Provenance: each value below was estimated by a machine-learned model emulating the named method, and none was calculated or measured. Some random noise has been added.

Based on estimated r2SCAN, the segregation energy (energy change on moving the dopant from inside the semiconductor to its most stable interface site) for interstitial Li placed at the Gd5Si3-on-Ge(111) interface (remark: an idealized interface) is estimated at -0.7 eV.
For the segregation energy of one S atom in place of a host Si atom sitting between the amorphous HfSiO4 film and the Si(001) surface (remark: an idealized interface; a learned potential made the glass), estimated r2SCAN yields -0.9 eV.
The predicted interfacial segregation energy (energy at the preferred interface site, taking the semiconductor interior as zero) for interstitial H where IrO2 meets Ge(001) (remark: an idealized interface), using estimated r2SCAN, is -0.7 eV.
The short answer is that the estimated r2SCAN interfacial dopant segregation energy for As substituting for Ge at the interface between Hf3Si2 and Ge(111) (remark: an idealized interface) is about -1.8 eV.
Method: estimated r2SCAN; property: minimum segregation energy (interface minus semiconductor interior, at the most favourable site); structure: a substitutional As atom at the SiGe(001) face beneath a layer of amorphous ScTaO4 (remark: an idealized interface; a learned potential made the glass); value: about -0.8 eV.
Note on Sb at a site normally held by Si at the junction of ScGe and Si(110) (remark: an idealized interface): dopant segregation energy (best interface site relative to the semiconductor interior, negative if the interface is preferred) with estimated r2SCAN is -1.0 eV.
System: a single Sc interstitial where Ir (fcc) meets Si(111) (remark: an idealized interface); functional: estimated r2SCAN; dopant segregation energy: -3.14 eV.
[estimated r2SCAN] The segregation energy for substitutional S on the Si site at the junction of Ti2AlN and Si(110) (remark: an idealized interface) is about -3.0 eV.
The predicted segregation energy (negative when the best interface site is more stable than a site inside the semiconductor) for an interface between Au2Ga and Si(001) containing Ge on a host lattice site (remark: an idealized interface), using estimated r2SCAN, is about 0.0 eV.
The estimated r2SCAN data give the segregation energy (final minus initial energy as the dopant leaves the semiconductor interior for the best interface site) for one Pd atom in an interstitial position at the interface of Na on SiGe(110) (remark: an idealized interface) as about -1.2 eV.
Density functional theory with estimated r2SCAN puts the segregation energy (final minus initial energy as the dopant leaves the semiconductor interior for the best interface site) for Co at an interstitial site in the interfacial region of amorphous La2O3/Si(001) (remark: an idealized interface; a learned potential made the glass) at -0.3 eV.
Q: What is the estimated r2SCAN segregation energy (negative when the best interface site is more stable than a site inside the semiconductor) for an interface between CaGe2 (CaSi2 type) and Si(111) containing an extra Li atom between lattice sites (remark: an idealized interface)? A: about -0.15 eV.
The table lists the estimated r2SCAN segregation energy (negative when the best interface site is more stable than a site inside the semiconductor) for N substituting for Si placed at the Rh (fcc)-on-Si(001) interface (remark: an idealized interface) as about -2.27 eV.
For S at a site normally held by Si at the PtGe/Si(111) interface (remark: an idealized interface), estimated r2SCAN gives the interfacial segregation energy as -1.2 eV.
Q: What is the estimated r2SCAN minimum segregation energy (interface minus semiconductor interior, at the most favourable site) for the Cl_i defect in the interfacial region of NbCr2/Si(111) (remark: an idealized interface)? A: -2.78 eV.
Applied to an extra Ag atom between lattice sites at the boundary between Si(110) and a film of Ti2AlN (remark: an idealized interface), estimated r2SCAN gives the segregation energy per dopant atom as -3.0 eV.
